Estimates, from a fitted model

# ML-estimated atomic volume [Å³]; ML-estimated room-temperature thermal conductivity [W/(cm K)]; ML-estimated modulus of rigidity [GPa]; ML-estimated bulk modulus B [GPa]
Si6H6PdN2Cl2O, 16.23 0.0360 12.0 18
C7H8BrCuN0.92B0.08O, 11.15 0.0193 6.0 12
Tl7Cu36O22, 14.39 0.0149 12.8 64
BH7C9Se2Br2, 14.05 0.0204 5.0 9
KMo3Cl9, 24.2 0.0153 9.5 22
Tb3Ga7, 20.7 0.187 54 74
In2Ni2Sb2H16C4S7, 14.40 0.0138 10.0 18
SrGa2F8, 13.27 0.0185 25.4 52
Sc0.64Ta0.36N, 10.85 0.383 191 260
SbNCl6F4 [C2/c], 22.7 0.0096 4.34 8
AuSi, 17.62 0.340 37.7 110
Eu4W4O11 [#55], 13.06 0.0401 79 160
Sr6Ca3Al2C6O24, 12.62 0.0135 38.6 80
CdH8PBrC6O3, 11.97 0.0135 7.3 14
Sr5C3NO9, 14.41 0.0141 27.1 67
BO2F6, 13.32 0.0190 5.6 7.4